# Approximate values from a learned model for real and hypothetical materials

Task: estimate the ML-r²SCAN result for NbFeRuAl in F-43m.
Answer: mean sound speed 4.49 km/s

Q: What does ML-r²SCAN give for Ca2InSi3 in Fmmm?
A: The mean sound speed is 3.26 km/s.

Task: estimate the ML-r²SCAN result for ordered Zn0.6Hg0.4Se in Pc.
Answer: mean sound speed 1.98 km/s

Q: What does ML-r2SCAN+rVV10 give for Sc9SiSb2Se17 in P4/mmm?
A: The mean sound speed is 2.55 km/s.